A fitted model's guesses for possibly hypothetical materials

With ML-r²SCAN, we obtain for Ti3AlC2 on diamond(001) an interfacial energy of 0.84 J m⁻².

Calculations on a neutral Fe-site vacancy in K<sub>3</sub>Fe<sub>5</sub>(PO<sub>4</sub>)<sub>6</sub> [#15] (μ_Fe at the Fe-rich limit) with ML-r2SCAN+U yield an E<sub>form</sub> of 8.66 eV.